Neural-network predictions (not calculations).

ML-DFT (r2SCAN) gives Fe2Ga2Sb4Se11 (space group P-1) (at T = 300 K) a frequency at which the normalised accumulated lattice thermal conductivity reaches 50% of 25 cm⁻¹.

ML-DFT (r2SCAN) gives Nb2PdB2 (space group P4/mbm) an optical reflectivity R at 650 nm of 52 %.

ML-DFT (r2SCAN) gives Ba4InPd3 (space group Pmm2) a ρ0λ product of 34 ×10⁻¹⁶ Ω m².

ML-r2SCAN+U predicts that As3MnO12TiZn (space group Cc) has a predicted minimum direct band gap of 1.2 eV.

ML-r2SCAN+rVV10 gives Cl6IOs (space group C2/m) a maximum spin moment within an atomic sphere of 1.4 μ_B.

ML-r2SCAN+rVV10 and r2SCAN gives S2Se2SnSr2 (space group Ama2) a maximum TSM electromechanical coupling k² of 11 %.

ML-r2SCAN+rVV10 predicts that Rb6Zn5I6F10 (space group C2/m) has a predicted V(dE_g/dV) of -1.2 eV.

ML-DD-r2SCANH with spin-orbit coupling gives Li3TbTe3 (space group R-3) (remark: 4f levels left out) a DD-r2SCANH minimum direct gap minus fundamental gap of 0.42 eV.

ML-DFT (r2SCAN) predicts that Ba2BiCaO6 (space group P21/c) has a T_vis of a 10 nm film of 96 %.

ML-DFT (r2SCAN) predicts that Mg9Zr18Cu3Hg2 (space group P4/mmm) has a minimum plasma frequency of 1.5 eV.

ML-DFT (r2SCAN) gives CaAgAu (space group P-6m2) a DOS(EF) of 0.34 per eV per atom.

ML-DFT (r2SCAN) predicts that MgPRh (space group P-62m) has a Pugh's ductility index (B/G) of 2.1.